Estimates for ideal, clean interfaces

ML-r²SCAN+rVV10 gives a cubic BaMoO₃(110)/cubic ZrRh₃(111) junction a work of separation of 1.96 J/m².
ML-r²SCAN+rVV10 predicts that an orthorhombic YGe₃(021)/fluorite CaF₂(110) junction (remark: this method failed a lab check: work of separation) has a work of separation of 0.4 J/m².
ML-r²SCAN+rVV10 predicts that a fcc Al(100)/cubic LaH₂(110) junction has a work of separation of 1.3 J/m².
ML-r²SCAN+rVV10 predicts that P41212 TeO2(110) on C2/c GdNbO4(22-1) has a work of separation of 1.18 J/m².
ML-r²SCAN+rVV10 gives a hexagonal Co(0001)/C40 TaGe₂(0001) junction a work of separation of 3.79 J/m².
ML-r²SCAN+rVV10 predicts that Pnma Ni2Ge(001) on I4/mcm Mo2B(211) has a work of separation of 4.53 J/m².
ML-r²SCAN+rVV10 gives a tetragonal HgCdTe₂(100) [zincblende (110)]/TiSi2-type RuAl₂(111) junction a work of separation of 1.43 J/m².
ML-r²SCAN+rVV10 predicts that Co(0001)/MnP-type NiSi(210) (remark: this method has passed no lab check, and failed one on pairs that react) has a work of separation of 3.54 J/m².
ML-r²SCAN+rVV10 gives a cubic PdCu₃(110)/orthorhombic ScAlO₃(001) junction (remark: this method failed a lab check: work of separation) a work of separation of 1.57 J/m².
ML-r²SCAN+rVV10 predicts that a bcc Mo(110)/zinc-blende BeTe(111)B junction (remark: this method failed a lab check: work of separation) has a work of separation of 1.84 J/m².
ML-r²SCAN+rVV10 predicts that P42/mnm SnO2(110) on I-42d AgInSe2(101) has a work of separation of 1.09 J/m².
ML-r²SCAN+rVV10 predicts that Tl(0001)/monazite-type LaPO₄(010) (remark: this method failed a lab check: a work of adhesion's change between two substrates) has a work of separation of 0.39 J/m².